{"compound": "triclinic Ag2GeF6 (silver hexafluorogermanate)", "space_group": "P-1, No. 2", "method": "ML-HSE", "estimated electronic band gap [eV]": 3.70}
{"compound": "tetragonal MgBaAsF", "space_group": "P4/nmm, No. 129", "method": "ML-HSE", "estimated electronic band gap [eV]": 2.26}
{"compound": "Hg2Cu(BO3)2", "space_group": "P-1", "method": "ML-HSE", "estimated electronic band gap [eV]": 3.40}
{"compound": "orthorhombic PdZnCuO4", "space_group": "Imma, No. 74", "method": "ML-HSE", "estimated electronic band gap [eV]": 1.89}
{"compound": "orthorhombic CuCaBaS3", "space_group": "Pnma, No. 62", "method": "ML-evGW0", "estimated electronic band gap [eV]": 0.88}
{"compound": "tetragonal Rb2PoCl6", "space_group": "I-4, No. 82", "method": "ML-HSE", "estimated electronic band gap [eV]": 4.11}
{"compound": "monoclinic Al13Cu3Ge6Ru7", "space_group": "P2/c, No. 13", "method": "ML-HSE", "estimated electronic band gap [eV]": 0.11}
{"compound": "orthorhombic SrLiO2", "space_group": "Pmmn, No. 59", "method": "ML-HSE", "estimated electronic band gap [eV]": 3.97}